ML estimates for known or invented materials (not simulated directly):

a-Ag$_{0.32}$Si$_{0.08}$Te$_{0.53}$Se$_{0.07}$ | ML-r²SCAN (remark: a learned potential made the glass) | DC dielectric constant 27
a-Ta$_{0.45}$Ti$_{0.41}$Hf$_{0.14}$O$_{2.23}$ | ML-r²SCAN (remark: a learned potential made the glass) | DC dielectric constant 22
a-Ge$_{0.56}$Si$_{0.27}$Ti$_{0.17}$O$_{2}$ | ML-r²SCAN (remark: a learned potential made the glass) | DC dielectric constant 6.0
amorphous Si10Ge90 | ML-r²SCAN (remark: a learned potential made the glass) | DC dielectric constant 22
amorphous germanium-carbon-nitrogen-hydrogen (45 at.% Ge, 21 at.% C, 18 at.% N and 16 at.% H, mass density 2.765 g cm⁻³) | ML-r²SCAN (remark: a learned potential made the glass) | DC dielectric constant 14
a-Bi$_{0.54}$Ta$_{0.23}$Ti$_{0.14}$Ga$_{0.09}$O$_{1.8}$ | ML-r²SCAN (remark: a learned potential made the glass) | DC dielectric constant 26
amorphous Hf70Zr22La6Si2 oxide | ML-r²SCAN (remark: a learned potential made the glass) | DC dielectric constant 20
amorphous H30C63O3Mo4 at 1.916 g/cm³ | ML-r²SCAN (remark: a learned potential made the glass) | DC dielectric constant 8
a-Hf$_{0.58}$Zr$_{0.21}$La$_{0.21}$O$_{1.9}$ | ML-r²SCAN (remark: a learned potential made the glass) | DC dielectric constant 21
amorphous silicon-nitrogen-hydrogen (84 at.% Si, 9 at.% N and 7 at.% H, mass density 2.088 g cm⁻³) | ML-r²SCAN (remark: a learned potential made the glass) | DC dielectric constant 14
amorphous As28Te56P16 | ML-r²SCAN (remark: a learned potential made the glass) | DC dielectric constant 27
amorphous hafnium aluminum oxynitride (Al/(Hf+Al) = 0.29, N/(N+O) = 0.19) | ML-r²SCAN (remark: a learned potential made the glass) | DC dielectric constant 18
amorphous tellurium magnesium strontium oxynitride (Mg/(Te+Mg+Sr) = 0.32, Sr/(Te+Mg+Sr) = 0.04, N/(N+O) = 0.06) | ML-r²SCAN (remark: a learned potential made the glass) | DC dielectric constant 15
a-C$_{3}$H$_{2}$ (mass density 2.742 g cm⁻³) | ML-r²SCAN (remark: a learned potential made the glass) | DC dielectric constant 8
amorphous silicon-carbon-hydrogen (34 at.% Si, 52 at.% C and 14 at.% H, mass density 2.362 g cm⁻³) | ML-r²SCAN (remark: a learned potential made the glass) | DC dielectric constant 9
amorphous germanium tantalum boron oxynitride (Ta/(Ge+Ta+B) = 0.2, B/(Ge+Ta+B) = 0.07, N/(N+O) = 0.22) | ML-r²SCAN (remark: a learned potential made the glass) | DC dielectric constant 10
In2O3/P2O5-doped ZnO glass (14.5 mol% In2O3 and 1.7 mol% P2O5) | ML-r²SCAN (remark: a learned potential made the glass) | DC dielectric constant 13
a-As$_{0.58}$P$_{0.11}$Se$_{0.31}$ | ML-r²SCAN (remark: a learned potential made the glass) | DC dielectric constant 14
a-Ga$_{0.55}$Zn$_{0.32}$Ta$_{0.13}$O$_{1.47}$ | ML-r²SCAN (remark: a learned potential made the glass) | DC dielectric constant 13
amorphous silicon zirconium oxynitride (Zr/(Si+Zr) = 0.31, N/(N+O) = 0.16) | ML-r²SCAN (remark: a learned potential made the glass) | DC dielectric constant 8
amorphous Zr87Mo13 oxide | ML-r²SCAN (remark: a learned potential made the glass) | DC dielectric constant 23
amorphous Ti62Si16Fe12Ge10 oxide | ML-r²SCAN (remark: a learned potential made the glass) | DC dielectric constant 17
amorphous Ni79Ti15Zr6 oxide | ML-r²SCAN (remark: a learned potential made the glass) | DC dielectric constant 16
amorphous Ge93Mg7 oxide | ML-r²SCAN (remark: a learned potential made the glass) | DC dielectric constant 6.2